Predictions of a model fitted to DFT (not calculations):

Calculations on CeHf$_2$O$_6$ (C2/c, No. 15) with ML-r2SCAN meta-GGA yield an electron effective mass of 38 electron masses.